Estimates, from a fitted model

Columns: ML-estimated elastic constant C33 [GPa]; ML-estimated polycrystalline Young's modulus [GPa]; ML-estimated formation enthalpy [eV/at.]; ML-estimated modulus of rigidity [GPa]
PrTb₂VGe₂O₁₁: 222, 140, -2.97, 52
tin cadmium molybdenum oxide (SnCdMo₃O₁₂): 85, 60, -1.88, 23.2
Zn-Bi compound ZnBi₂: 58, 41.4, -0.02, 15.3
Nd-Tb compound Nd₀.₇Tb₀.₃: 63, 44.0, -0.06, 17.2
magnesium antimonide (MgSb): 75, 58, -0.37, 23.4
La-Cu-Mg compound LaCu₂Mg₂: 74, 49.7, -0.17, 18.5
H₂SiBr₀.₆F₅.₄: 28.0, 17.2, -2.43, 7.2
CsY3F10 (P63mc): 125, 90, -4.27, 34.8
CeNi₂S₂C: 198, 140, -0.90, 54
BVO₄ (I4₁/amd): 238, 172, -2.45, 68
Ba(KO)2: 65, 52, -1.94, 20.0
vanadium iridium phosphide (VIrP): 435, 283, -0.73, 112
tin sulfide (SnS₃): 37.6, 45.9, -0.49, 18.8
Y-Mg-Ni compound YMgNi: 89, 66, -0.29, 24.0
Sr₇Te₆Br₂O₁₈: 83, 59, -2.20, 23.2
F2: 11.0, 8.9, -0.22, 3.52
Zn-Cu compound Zn₂Cu: 161, 124, -0.11, 45.6
tin carbide (SnC): 244, 226, 0.49, 97
zinc gallium silver selenide (Zn₃Ga₆Ag₂Se₁₃): 73, 64, -0.70, 24.3
Sr₂GeO₄: 165, 109, -2.86, 43.7
potassium gadolinium oxide (KGdO₂): 132, 121, -3.00, 48.5
YCo2B2C: 284, 213, -0.49, 81